A fitted model's guesses for possibly hypothetical materials (not simulated directly):

ML-r2SCAN meta-GGA run on Ca in Cu at 500 K finished: grain-boundary segregation free energy ΔG_seg = -1.39 eV
ML-r2SCAN meta-GGA run on Rb₂PbTa₂O₇ in No. 44 finished: effective mass of holes = 1.61 m_0
ML-GW (G0W0@HSE06) run on GaAl₂P₃ in No. 9 finished: estimated band gap = 2.68 eV
ML-r2SCAN meta-GGA run on Ba₃PtZrS₆(331̄) surface in No. 9 finished: VBM depth below vacuum = 4.18 eV
ML-r2SCAN meta-GGA run on largely disordered Au₃Ca deposited on a-ZrO₂, interfacial oxygen 2 nm⁻² (remark: a learned potential made the glass; this method failed a lab check) finished: EWF = 4.46 eV
ML-r2SCAN+rVV10 with HSE06 band edges run on La (111) coating on InTaO₄ (010) (wolframite type) finished: Ec − EF at the interface = 1.11 eV
ML-r2SCAN+rVV10 with HSE06 band edges run on Lu₂O₃ (110) contacted by PdCu₃ (100) (remark: this method failed a lab check) finished: Ec − EF at the interface = 2.49 eV
ML-r2SCAN+rVV10 with HSE06 band edges run on Fe (110) coating on YF₃ (010) (β-YF3 type) finished: Ec − EF at the interface = 3.59 eV
ML-r2SCAN meta-GGA run on BaCaO₂ in No. 62, 300 K finished: isotopically pure lattice thermal conductivity = 3.6 W/m-K
ML-r2SCAN+rVV10 run on amorphous Ta64Fe23La13 oxide (remark: a learned potential made the glass) finished: formation energy = -3.00 eV atom⁻¹
ML-HSE06 hybrid DFT run on GeS₂ (germanium disulfide) in No. 122, nitrogen at the sulfur position (N_S) (remark: further charges may be stable) finished: acceptor level (0/−) above Ev = 1.17 eV
ML-r2SCAN meta-GGA run on La₄SeS₂(011̄2) surface in No. 166 finished: specific surface energy = 0.69 J/m²
ML-r2SCAN meta-GGA run on melt-quenched amorphous Si₀.₄₂B₀.₄₁Sr₀.₁₇O₁.₆₃ (remark: a learned potential made the glass) finished: εs = 5.58
ML-r2SCAN+rVV10 with HSE06 band edges run on In(101) on YVO4(100) (zircon structure) finished: Ec − EF at the interface = 0.22 eV
ML-r2SCAN+rVV10 run on GaTlGeSiAs2 in P63mc finished: shear modulus = 36.4 GPa
ML-r2SCAN+rVV10 run on melt-quenched amorphous Zn₀.₅₆Si₀.₂₆Nb₀.₁₈O₁.₅₃ (remark: a learned potential made the glass) finished: formation energy = -2.32 eV atom⁻¹
ML-r2SCAN meta-GGA run on NaLa3SiS7 in P63 (remark: without LO-TO splitting) finished: highest-frequency Γ mode without LO–TO splitting = 533 cm-1
ML-r2SCAN and r2SCAN+rVV10 run on Dy(OH)₂Br in No. 11 finished: ion-clamped dielectric constant = 3.57
ML-r2SCAN meta-GGA run on La₂Zn₂Ir₂PdW₃ in No. 160 finished: bulk elastic modulus = 155 GPa
ML-r2SCAN meta-GGA run on crystalline TiNbN₂ deposited on a-ZrO₂, interfacial oxygen 7 nm⁻² (remark: a learned potential made the glass) finished: unrelaxed work of separation = 4.69 J/m²
ML-r2SCAN+rVV10 run on K₅InTe₂S₉ in No. 49, temperature: 300 finished: average lattice thermal conductivity κL at 300 K without isotope scattering (Boltzmann transport equation, r2SCAN) = 0.63 W/m-K
ML-r2SCAN+rVV10 run on BiCrSe₃ in No. 62, neutral selenium vacancy (V_Se), under selenium-rich conditions finished: energy of formation = 2.06 eV
ML-r2SCAN+rVV10 run on AuSn (101̄1) covered by ε-GaSe (0001) (remark: this method failed a lab check) finished: ideal work of separation (W_sep) = 0.42 J/m²
ML-r2SCAN meta-GGA run on Ti₁₈Ni₉AuN₄ in No. 31 finished: Drude plasma energy ħΩ_p = 1.56 eV
ML-r2SCAN+rVV10 run on Ce₃AlVS₇(001) surface in No. 81, from the bulk band edges finished: VBM depth below vacuum = 4.69 eV
ML-r2SCAN with HSE06's shift run on melt-quenched amorphous silicon aluminum oxynitride (Al/(Si+Al) = 0.29, N/(N+O) = 0.54) (remark: a learned potential made the glass; this method failed a lab check) finished: estimated Tauc optical gap = 5.11 eV
ML-r2SCAN meta-GGA run on TiV₄Ni in No. 119 finished: shear modulus = 58 GPa
ML-r2SCAN+rVV10 with HSE06 band edges run on ML SnS/Mo (100) (remark: this method failed a lab check) finished: Ec − EF at the interface = 0.81 eV
ML-r2SCAN meta-GGA run on MgV4InPt16 in Cmmm finished: E_f = -0.55 eV atom⁻¹
an ML model of the study of adsorption in HSE06 (starting from r2SCAN's structures) run on GaAg₃Cu₂(0001) surface in No. 155 finished: H adsorption energy (HSE06) = 0.07 eV
ML-r2SCAN meta-GGA run on fcc copper, dilute S dopant finished: heat of solution with respect to the pure elemental solute = 0.70 eV
ML-DD-RSH-CAM run on CaIn₂S₄ (calcium indium sulfide) in No. 66, iron at the calcium position (Fe_Ca) (remark: further charges may be stable) finished: acceptor level (0/−) above Ev = 2.95 eV